Pm-3m LaB6(111) on I-4 BPO4(100) | ML-r2SCAN+rVV10 with HSE06 band edges (remark: this method failed a lab check) | electron barrier 2.12 eV
V(110) on a rock salt-structured KBr(110) substrate | ML-r2SCAN+rVV10 with HSE06 band edges | electron barrier 1.06 eV
Ti5Mg (C2/m), (31-2) surface | ML-PBEsol | surface energy 1.79 J/m²
NbRh4Al3 (Im-3m), (110) surface | ML-RPBE | adsorption energy of NH2 by RPBE -0.59 eV
cubic Mg6Rh7Al16 (Fm-3m) | ML-r2SCAN | resistivity at 300 K 50 μΩ cm
monoclinic Se6H4CaBr2O5 (P2_1/c) | ML-r2SCAN+rVV10 | hole mass 3.9 m_e
LaTa3O9 (Pnma), Ti on Ta's site | ML-r2SCAN with HSE06 band edges (remark: further charges may be stable) | transition level above valence band (0/-1) 0.73 eV
Sn2O3 (Fdd2) | ML-HSE06 | electronic permittivity 4.73
germanium bismuth oxide glass (Bi/(Ge+Bi) = 0.16) | ML-r2SCAN+rVV10 (remark: a learned potential made the glass) | formation energy -1.66 eV/atom
TcNiAl (F-43m) | ML-r2SCAN | estimated band gap 0.00 eV
tetragonal NpAl4 (I4/mmm), pair of Al_Np and Np_Al antisite defects, charge: 0 | ML-r2SCAN | energy to exchange two nearby atoms 2.40 eV
NiTe2–1L-h-BN interface | ML-r2SCAN+rVV10 | unrelaxed work of separation 0.25 J/m²
cubic Fr2NaScI6 (Fm-3m) | ML-r2SCAN+rVV10 | mean electron effective mass 2.70 electron masses
rhombohedral NaAu3Sc4O8 (R-3m) | ML-G0W0 with spin-orbit coupling | estimated band gap 3.55 eV
monoclinic Rb3ScTe3 (C2/m) | ML-r2SCAN+rVV10 | hole mass 4.1 m_e
monoclinic Sr5Zr2N6 (C2/c), (001)-oriented surface, from the bulk band edges | ML-r2SCAN | ionization potential 2.32 eV
SrTe(100) [Fm-3m]/MgB4(001) [Pnma] heterojunction, fit 3 | ML-r2SCAN+rVV10 with HSE06 band edges | valence offset (film less substrate) -1.45 eV
tetragonal BaCeAu4Ge4 (P4/mmm) | ML-PBEsol | estimated band gap 0.00 eV
hexagonal YVAs3 (P6_3/mmc) | ML-r2SCAN (remark: without LO-TO splitting) | highest zone-center phonon frequency 298 cm⁻¹
Ba2Nb5O9(001) [P4/mmm]/TiGeO4(110) [I4_1/amd] stack, fit 2 | ML-r2SCAN+rVV10 with HSE06 band edges (remark: this method failed a lab check) | electron barrier 0.58 eV
monoclinic Ba2SrWO6 (C2/m), v_O, at the chemical potential limit most favorable to the defect | ML-r2SCAN with HSE06 band edges (remark: further charges may be stable) | formation energy with Fermi level in mid gap -1.59 eV
monoclinic LaYHf6Si8Ru5 (C2) | ML-r2SCAN | plasma frequency 1.81 eV
Na2UMoO6 (P63/mmc) | ML-r2SCAN+U | mean electron effective mass 2.8 electron masses
LiBa2BeGeN3 (Cc), (011) surface | ML-r2SCAN | surface energy 0.64 J/m²